Surrogate-model predictions

Within ML-estimated HSE06, a phosphorus substitutional on silicon adjacent to a sodium substitutional on silicon (P$_{Si}$–Na$_{Si}$) in beta-Si$_3$N$_4$ is found to have a binding energy (positive if they attract) (between neutral defects) of 5.08 eV.
A titanium substitutional on indium adjacent to a magnesium substitutional on gallium (Ti$_{In}$–Mg$_{Ga}$) in InGaZnO$_4$ in P2/m (an ordered alloy) was studied in ML-predicted HSE06, where its binding energy (positive if they attract) (Fermi level at mid-gap) equals 0.41 eV.